Surrogate-model predictions

Within ML-estimated r2SCAN+rVV10, Fm-3m Ca(100) on P6/mmm AlB2(0001) is found to have a work of separation of 2.62 J/m².